Neural-network predictions (not calculations).

With ML-HSE, we obtain for Co₄B₂AsPSe₁₂ in C2, No. 5 an estimated band gap of 1.29 eV.

With ML-r2SCAN+rVV10, we obtain for KCdP in P4/nmm, No. 129 an estimated band gap of 0.97 eV.

Calculations on Sr₆TmSc(BO₃)₆ in R3̄, No. 148 with ML-r²SCAN (remark: 4f levels left out) yield an estimated band gap of 5.37 eV.

With ML-HSE06 with spin–orbit coupling, we obtain for In0.3125Al0.375Ga0.3125N/In0.0625Al0.0625Ga0.875N on Al0.625Ga0.375N(10−10) (remark: this method failed a lab check) an electron barrier from the first layer into the second of 0.37 eV.

With ML-r2SCAN and r2SCAN+rVV10, we obtain for SiTe₂ in P2₁/c, No. 14 an electronic permittivity of 7.58.

With ML-r²SCAN, we obtain for a single Mo ↔ Sn site swap in MoSn₂ in I4/mmm, No. 139 (charge: 0) an energy to exchange two nearby atoms of 3.61 eV.

Calculations on monolayer WSSe (S side down) on Mo(110) with ML-r2SCAN+rVV10 with HSE06 band edges (remark: this method failed a lab check) yield an electron barrier of 0.62 eV.

With ML-r2SCAN+rVV10, we obtain for AlHgUBr6 in P312 an electron effective mass of 12.9 electron masses.

With ML-r²SCAN, we obtain for Ti₉S₂ in Pbam, No. 55 a plasma frequency of 1.51 eV.

Calculations on the (130) surface plane of Ag₂HgI₂ in C2/m, No. 12 with ML-r²SCAN yield an ionization energy of 5.70 eV.

Calculations on a-SiO₂/(Lu,Nd)Ox/a-HfO₂ (Lu:Nd = 75:25 in the interlayer) with ML-r²SCAN (remark: a learned potential made the glass; this method failed a lab check; the HfO2 is largely crystalline) yield a threshold shift of -0.326 V.

With ML-r²SCAN, we obtain for Ba₆Sr₂Si₄IrPd₇ in P4̄m2, No. 115 a bulk modulus of 39.6 GPa.